Machine-learning estimates, not calculations

trigonal Ti₃O(0001)/hexagonal AlN(10-10) interface by ML-estimated r²SCAN+rVV10 (remark: this method failed a lab check: work of separation) => ideal work of separation (W_sep) 3.6 J/m^2
Pnma YScO3(100) on P42/mnm CoF2(100) by ML-estimated r²SCAN+rVV10 => ideal work of separation (W_sep) 1.7 J/m^2